# Predictions of a model fitted to DFT for materials that may not exist (not simulated directly)

With ML-r2SCAN meta-GGA, we obtain for Pd3HPbS2 in R-3m a shear modulus of 23.1 GPa.
Calculations on Co2FeMnAs4 in Cmmm with ML-r²SCAN+rVV10 yield a shear modulus of 65 GPa.
Calculations on ScPt8 in I4/mmm with ML-r2SCAN meta-GGA yield a shear modulus of 86 GPa.
Calculations on ReFe15P32H32 in P2_1/m with ML-r2SCAN meta-GGA yield a shear modulus of 50 GPa.
With ML-r²SCAN+rVV10, we obtain for Rh4IrGa4Sc3 in P-31m a shear modulus of 55 GPa.
Calculations on FeAl7Nb8O32 in Pm with ML-r2SCAN meta-GGA yield a shear modulus of 87 GPa.
Calculations on Cu45Co2MgGe14 in Cm with ML-r2SCAN meta-GGA yield a shear modulus of 45.2 GPa.
Calculations on BeMgSe2 in R3m with ML-r²SCAN+rVV10 yield a shear modulus of 26.8 GPa.